Surrogate-model predictions

Fm3̄m ThP(100) deposited on I4̄2d CdSiAs₂(110) was studied in ML-estimated r2SCAN+rVV10 (remark: this method failed a lab check: work of separation), where its work of separation equals 1.19 J/m². Within ML-estimated r2SCAN+rVV10, F4̄3m AlAs(110) deposited on Imma Ca₃GeO(121) is found to have a work of separation of 0.99 J/m². Within ML-estimated r2SCAN+rVV10, Fm3̄m HoTe(100) deposited on I4₁/amd ScPO₄(110) (remark: this method failed a lab check: work of separation) is found to have a work of separation of 0.73 J/m². Imm2 Cu₂GeTe₃(121) deposited on Pm3̄m Pd₃Sn(111) was studied in ML-estimated r2SCAN+rVV10, where its work of separation equals 1.47 J/m². P63/mmc K3Sb(0001) on Pa-3 MgTe2(100) was studied in ML-estimated r2SCAN+rVV10, where its work of separation equals 0.66 J/m². P2₁/c Ca₃WO₆(001) deposited on F4̄3m GaP(110) was studied in ML-estimated r2SCAN+rVV10, where its work of separation equals 1.22 J/m². Im3̄m Ta(100) deposited on Fd3̄m MgIn₂S₄(100) was studied in ML-estimated r2SCAN+rVV10 (remark: this method failed a lab check: work of separation), where its work of separation equals 2.86 J/m². I-4 Ni3P(110) on I4/mmm Pa(101) was studied in ML-estimated r2SCAN+rVV10, where its work of separation equals 4.06 J/m². Within ML-estimated r2SCAN+rVV10, P6₃/mmc Lu(101̄1) deposited on C2/c ZnSiO₃(110) (remark: this method failed a lab check: work of separation) is found to have a work of separation of 2.91 J/m². Cmc2₁ MoP₂(111) deposited on Pm3̄m YZn(110) was studied in ML-estimated r2SCAN+rVV10, where its work of separation equals 2.94 J/m². Pm-3n Nb3Ge(111) on Pm-3n Nb3Te(111) was studied in ML-estimated r2SCAN+rVV10, where its work of separation equals 4.58 J/m². Within ML-estimated r2SCAN+rVV10, I4₁/amd YSi₂(001) deposited on P3̄m1 La₂O₂Se(011̄1) (remark: this method failed a lab check: work of separation) is found to have a work of separation of 0.9 J/m².